Estimates, from a fitted model

Table. ML-estimated φ [eV].
BrSr2, 2.53
La0.1Sr0.9B6, 2.94
BrEuMnS, 3.41
BiNaP2Se6, 5.08
Zr0.9Ti0.1C0.96 (space group #225), 4.01
Cu15NdZr3, 4.09
Ce0.9La0.1B6.2, 2.53
Cd2Cu4InS5, 4.97